PdNi3Ag3O8 (space group C2/m) was studied in ML-r2SCAN+U+rVV10, where its bulk modulus B equals 114 GPa.
Within ML-r2SCAN+U, Mo2Fe3Al5Hf2O20 (space group P-1) is found to have a bulk modulus B of 211 GPa.
Within ML-DFT-r2SCAN, ZnCuNiMg (space group F-43m) is found to have a bulk modulus B of 117 GPa.
Within ML-r2SCAN+rVV10, Au2SrGeS4 (space group I222) is found to have a bulk modulus B of 34 GPa.
Hf7C8 (space group P-1) was studied in ML-DFT-r2SCAN, where its bulk modulus B equals 235 GPa.
Within ML-DFT-r2SCAN, Ru2TcGa (space group Fm-3m) is found to have a bulk modulus B of 278 GPa.
Ca3SiO6 (space group R-3) was studied in ML-DFT-r2SCAN, where its bulk modulus B equals 121 GPa.
SrAgBi (space group P63/mmc) was studied in ML-r2SCAN+rVV10, where its bulk modulus B equals 39 GPa.
Within ML-DFT-r2SCAN, CoCaSi3 (space group I4mm) is found to have a bulk modulus B of 111 GPa.
TaH3C6O (space group P2_1/c) was studied in ML-r2SCAN+rVV10, where its bulk modulus B equals 27 GPa.
Within ML-DFT-r2SCAN, AlCu2TeS2 (space group Pm) is found to have a bulk modulus B of 69 GPa.
Within ML-DFT-r2SCAN, Rb3Na3Cu4F21 (space group Cmcm) is found to have a bulk modulus B of 32 GPa.